Estimates only: a machine-learned model predicted what each named method would give, and no value below is a calculation or measurement. Some random noise has been added.

Using ML-predicted r2SCAN, we find that the segregation energy (negative when the best interface site is more stable than a site inside the semiconductor) for aluminum on the Ge sublattice sitting between the LaSi film and the Ge(001) surface (remark: an idealized interface) is -0.32 eV.
When the Na(110)/Si-terminated CoSi(111) interface with hydrogen at 8.3 atoms per nm² (remark: not checked against measurements) is treated with ML-predicted r2SCAN, the relaxed separation energy per unit area is 1.3 J/m2.
Evaluating the complex binding energy (energy cost of separating the pair) for neutral defects for the Fe$_{\mathrm{Ge}}$–W$_{\mathrm{Ge}}$ center in zinc-blende SiGe (F$\bar{4}$3m, alloy with ordered site occupancy) with ML-predicted HSE06 gives 0.4 eV.
For the complex binding energy for neutral defects (positive if bound) of a chromium–arsenic defect pair (Cr(i)–As(Si)) in ZrSiO4 (zirconium silicate) (No. 141), ML-predicted HSE06 yields 0.6 eV.
If ML-predicted HSE06 is used for a pair made of a H dopant on an O site and interstitial Ti in θ-aluminum(III) oxide, the resulting E_bind (energy released on pairing) for neutral pair from neutral constituents is about 2.0 eV.
Method: ML-predicted HSE06; property: E_bind (isolated defects minus complex) for neutral defects; structure: interstitial Co next to interstitial Li in 2H-WSe2 (P63/mmc); value: 0.8 eV.
For the Al_i defect trapped by the As2V cluster in diamond-cubic Ge (remark: all defects neutral), the binding energy of the added interstitial at the ML-predicted HSE06 level of theory is 5.1 eV.
In the case of the complex formed by substitutional Zn and the Cr interstitial in α-Ge, the association energy (positive means attraction) for neutral pair from neutral constituents from ML-predicted HSE06 is 1.64 eV.
The short answer is that the ML-predicted HSE06 pair binding energy (positive if bound) for neutral defects for interstitial O next to interstitial Pt in MgO (Fm-3m) is 3.9 eV.
Question: For LaB6(111) covered first with 1.3e15 hydrogen atoms per square centimetre and then with Pb(001) (remark: not checked against measurements), what is the work of separation (relaxed separated slabs minus the joined interface, per unit area, with the impurity on its preferred side) in ML-predicted r2SCAN? Answer: about 0.0 J/m2.
Checked the ML-predicted r2SCAN relaxed separation work (lower of the values for leaving the impurity on the film or on the substrate) for an interface holding sulfur at 2/3 monolayer coverage between Sn(100) and Mo2B(101) (remark: not checked against measurements) and got 0.23 J/m2.
For a system consisting of germanium (Ge) containing an interstitial nickel atom attached to a monovacancy with four P substituted in its first shell, the ML-predicted HSE06 neutral-interstitial binding energy is 3.68 eV.
